Surrogate-model predictions for possibly hypothetical materials (not first-principles results)

Calculations on GaN/In0.3125Al0.25Ga0.4375N on Al0.75Ga0.25N(0001) with ML-HSE06+SOC yield an estimated Eg(GaN) of 3.3 eV.
Calculations on Th2La2O7 (Imm2) with ML-r2SCAN yield an energy separation between the two highest valence bands of 0.06 eV.
Calculations on LiPd (10-11) on top of Zr3N4 (101) with ML-r²SCAN+rVV10 with HSE06 band edges (remark: this method failed a lab check) yield a p-SBH of 1.5 eV.
With ML-r2SCAN, we obtain for monoclinic ytterbium niobate (C2/c) a C11 of 272 GPa.
With ML-r²SCAN+rVV10, we obtain for amorphous Si61C30H9 (1.963 g/cc) (remark: a learned potential made the glass) an average bond length of 2.07 Å.
Calculations on YNbO3 (Pnma) with an ML model of an independent-particle absorption spectrum (r²SCAN, shifted to HSE06's gap) yield a n at 589 nm of 3.3.
With ML-r2SCAN, we obtain for amorphous Al73B12Co10Sb5 (remark: a learned potential made the glass) an average coordination number of 10.
Calculations on triclinic LiC10N4H4S4Cl2 (P-1) with ML-r²SCAN+rVV10 yield a largest phonon DOS gap of 1209 cm^-1.